{"compound": "NH4B3O5", "space_group": "No. 15", "method": "ML-r²SCAN", "static k value": 5.71}
{"compound": "Ni3MnO4", "space_group": "Cmmm", "method": "ML-r²SCAN+U and HSE06", "static k value": 13.3}
{"compound": "MgLa2BaTe5", "space_group": "No. 140", "method": "ML-r²SCAN+rVV10 and PBEsol+U", "static k value": 23.0}
{"compound": "Fe8H32I3Br21N8", "space_group": "No. 1", "method": "ML-r²SCAN+U+rVV10 and HSE06", "static k value": 6.7}
{"compound": "MnPbGeO6", "space_group": "P42nm", "method": "ML-r²SCAN+U and HSE06", "static k value": 17.0}
{"compound": "KCuF6", "space_group": "P312", "method": "ML-r²SCAN and HSE06", "static k value": 5.16}
{"compound": "MoTaY2O6", "space_group": "No. 11", "method": "ML-r²SCAN+U, with HSE06's ε∞", "static k value": 19.4}
{"compound": "Cr3H3SiCO6", "space_group": "P-3", "method": "ML-r²SCAN", "static k value": 5.87}
{"compound": "Mo4Nd2TlLiO16", "space_group": "No. 9", "method": "ML-r²SCAN", "static k value": 14.0}
{"compound": "HfNi2O4", "space_group": "No. 62", "method": "ML-HSE", "static k value": 14.6}
{"compound": "RuNd2NaO6", "space_group": "No. 14", "method": "ML-r²SCAN and HSE06", "static k value": 17.9}
{"compound": "ordered Mg0.75Cd0.25Se", "space_group": "No. 215", "method": "ML-r²SCAN and r²SCAN+rVV10", "static k value": 7.2}
{"compound": "DyGaO3", "space_group": "Pnma", "method": "ML-r²SCAN+rVV10", "static k value": 17.9}
{"compound": "Zn3Be3Se4S2", "space_group": "No. 26", "method": "ML-r²SCAN", "static k value": 8.4}
{"compound": "Rb4As3RuCl3F13", "space_group": "No. 15", "method": "ML-r²SCAN", "static k value": 7.1}
{"compound": "Cd3BO7P", "space_group": "No. 8", "method": "ML-r²SCAN", "static k value": 10.6}